Calculated results with some random noise added

approximate HSE predicts that Al on Hf's site next to Ti on Hf's site in HfO2 (Pca21) has a trap level E<sub>t</sub> − E<sub>v</sub> (-/2-) of 4.52 eV.
approximate HSE gives a Se<sub>As</sub>-Si<sub>Ga</sub> pair in zinc-blende gallium(III) arsenide (F-43m, #216) a complex binding energy (Se<sub>As</sub><sup>+</sup> + Si<sub>Ga</sub><sup>+</sup> + 2 e⁻ ⇌ (Se<sub>As</sub>-Si<sub>Ga</sub>)<sup>0</sup>, positive if bound) of -0.12 eV.
approximate HSE gives a Ga<sub>Ti</sub>-H<sub>i</sub> pair in rutile titania (remark: sensitive to the host's soft mode) a complex binding energy (E<sub>F</sub> at midgap, positive if bound) of -0.28 eV.
approximate HSE gives an As<sub>Si</sub>-P<sub>Si</sub> pair in 4H-carborundum a complex binding energy (E<sub>F</sub> at midgap, positive if bound) of -0.45 eV.
approximate HSE predicts that Mg migration by the interstitial mechanism in C (Fd-3m) (diamond-cubic, charge +2) has an E<sub>m</sub> (3D) of 1.76 eV.
approximate HSE predicts that a Mg<sub>Zn</sub>-N<sub>O</sub> pair in indium gallium zinc oxide (P2/m, #10) (ordered alloy phase) (remark: Mg_Zn–N_O(+5) has rearranged away from the named sites; Mg_Zn–N_O(+5) may not be converged; N_O(+5) may not be converged) has a complex binding energy (E<sub>F</sub> at the VBM, positive if bound) of -0.59 eV.
approximate HSE predicts that a Ga<sub>In</sub>-W<sub>In</sub> pair in bixbyite indium sesquioxide has a complex binding energy (Fermi level at the host's own trapped hole's level, positive if bound) of -0.06 eV.
approximate HSE predicts that a Si<sub>Al</sub>-Zn<sub>Al</sub> pair in alpha-aluminium oxide (remark: some electrons of Si_Al–Zn_Al(-4) may be the host's own; Si_Al–Zn_Al(-4) may not be converged) has a trap depth E<sub>c</sub> − E<sub>t</sub> (2-/4-) of -0.06 eV.
approximate HSE predicts that a Se<sub>Si</sub>-Zn<sub>Si</sub> pair in c-elemental silicon has a trap level E<sub>t</sub> − E<sub>v</sub> (+/0) of -0.11 eV.
approximate HSE gives C on S's site next to Se on S's site in 2H-MoS2 (P63/mmc) (remark: C_S–Se_S(-1) has its parts in two layers) a trap level E<sub>t</sub> − E<sub>v</sub> (0/-) of 0.96 eV.
approximate HSE gives a N<sub>O</sub>-Na<sub>Cu</sub> pair in cuprite (dicopper oxide) a complex binding energy (N<sub>O</sub><sup>0</sup> + Na<sub>Cu</sub><sup>0</sup> ⇌ (N<sub>O</sub>-Na<sub>Cu</sub>)<sup>0</sup>, positive if bound) of -0.36 eV.
approximate HSE predicts that a N<sub>O</sub>-S<sub>O</sub> pair in quartz (silicon dioxide) (P3<sub>2</sub>21, #154) has a trap level E<sub>t</sub> − E<sub>v</sub> (+/0) of 3.03 eV.